Output of a DFT surrogate for known or invented materials (not simulated directly)

Calculations on NaAgBr2Cl2 in Pnnm with ML-r²SCAN+U and HSE06 yield a static k value of 8.2.
With ML-BEEF-vdW, on RPBE's structures, we obtain for the (113) surface of Rh3Ir8 in C2/m an E_ads(H) from BEEF-vdW of -0.40 eV.
With ML-DFT-r2SCAN, we obtain for a (010)-oriented surface of PdBiSb in Pmn2_1 a work function of 4.46 eV.
With ML-r²SCAN+rVV10, we obtain for C5H7Cl3P2O in P2_1/c an effective hole mass of 7.4 m_0.
Calculations on CaWON2 in Immm with ML-HSEsol yield a predicted E_gap of 1.07 eV.
Calculations on the ZnTe(110)/Bi interface with ML-DFT-r2SCAN yield an interface energy of 0.52 J m⁻².
Calculations on BaTeF6 in Fdd2 with ML-DFT-HSE06 yield a predicted E_gap of 7.02 eV.
With ML-r²SCAN+rVV10, we obtain for a (100)-oriented surface of Rb6SGe4Cl24 in C2/m a specific surface energy of 0.17 J m⁻².
With ML-r²SCAN+rVV10, we obtain for KZrNbP6 in Cmme a plasma frequency ω_p of 2.50 eV.
Calculations on 1L phosphorene contacted by ZrSiS with ML-r²SCAN+rVV10 yield an unrelaxed W_sep of 0.31 J m⁻².
With an ML model of a dielectric-dependent hybrid + spin-orbit coupling, we obtain for the Bi0.5La0.5ScO3/PbTiO3 heterojunction, coherently strained to (001)-oriented Ba0.5Sr0.5Hf0.25Sn0.75O3 (remark: this method failed a lab check) an E_c(PbTiO3) - E_c(La0.5Bi0.5ScO3) of -1.20 eV.
With ML-r²SCAN, averaged at 300 K, over all directions, we obtain for Hf3Be2ZnO9 in R3m a ⟨m_h*⟩ of 2.57 m_0.
With ML-DFT-HSE06, we obtain for Rb3Ac2BiSe6 in F-43m a predicted E_gap of 3.15 eV.
Calculations on non-crystalline Si0.88Sc0.12O1.94 with ML-DFT-r2SCAN (remark: a learned potential made the glass) yield a formation energy per atom (ΔE_f) of -2.99 eV per atom.
Calculations on Ti with Ca in solid solution (400 K) with ML-DFT-r2SCAN yield a ΔG_seg at grain boundaries of -0.36 eV.
Calculations on V_B[0] in B6WO12 in R-3 (B-rich) with ML-DFT-r2SCAN yield an E_form of 8.68 eV.